- Ti6Al16V2Zn13Co3 (space group Pm): ML-r2SCAN, from the Fermi surface direction-averaged plasma frequency 2.01 eV
- Sc2Tc3Ru (space group P6_3/mmc): ML-r2SCAN bare plasma frequency ωpl 3.95 eV
- Y12Pd5In (space group Immm): ML-r2SCAN bare plasma frequency ωpl 1.56 eV
- YAgGe3 (space group P2/m): ML-r2SCAN bare plasma frequency ωpl 2.96 eV
- LaPd7Sb2 (space group I4/mmm): ML-r2SCAN bare plasma frequency ωpl 3.91 eV
- Er8Si3AsTe4 (space group R-3m): ML-r2SCAN bare plasma frequency ωpl 3.06 eV
- Yb2FeN4 (space group Ibam): ML-r2SCAN bare plasma frequency ωpl 1.16 eV
- LiPdGe (space group P63/mmc): ML-r2SCAN bare plasma frequency ωpl 6.76 eV
- Ti3Fe8Ir (space group P3m1): ML-r2SCAN bare plasma frequency ωpl 2.40 eV
- La4AgSe3 (space group P2/c): ML-r2SCAN+rVV10 bare plasma frequency ωpl 2.09 eV
- AlReP2 (space group P-3m1): ML-r2SCAN bare plasma frequency ωpl 3.89 eV
- PdPtBi4 (space group P2_1/c): ML-r2SCAN+rVV10 bare plasma frequency ωpl 3.66 eV
- Sc3Cu2Ga4 (space group C2/m): ML-r2SCAN bare plasma frequency ωpl 3.69 eV
- PdSn2GeMg4 (space group I-42m): ML-r2SCAN+rVV10 bare plasma frequency ωpl 4.70 eV
- Pt2InAl (space group R-3m): ML-r2SCAN, from the Fermi surface direction-averaged plasma frequency 6.53 eV
- SbTe12Pd12Au (space group P2/m): ML-r2SCAN+rVV10 bare plasma frequency ωpl 3.46 eV
- Y4Zn3In4CuAu4 (space group I-4m2): ML-r2SCAN bare plasma frequency ωpl 4.04 eV
- Ti2Rh3Pt3 (space group Pmmm): ML-r2SCAN, from the Fermi surface direction-averaged plasma frequency 4.78 eV
- Sc5Fe4Al (space group P4/mmm): ML-r2SCAN bare plasma frequency ωpl 3.77 eV
- CsGaP (space group Cmc2_1): ML-r2SCAN bare plasma frequency ωpl 2.45 eV
- EuLu2Ga3 (space group Pm-3m): ML-r2SCAN bare plasma frequency ωpl 3.59 eV
- Ce6InSb6Se11S2 (space group C2/m): ML-r2SCAN bare plasma frequency ωpl 1.92 eV
- Ti7WCo16Si8 (space group Fm-3m): ML-r2SCAN bare plasma frequency ωpl 2.19 eV
- Ta12Al4CrPt2 (space group Pm-3): ML-r2SCAN bare plasma frequency ωpl 2.55 eV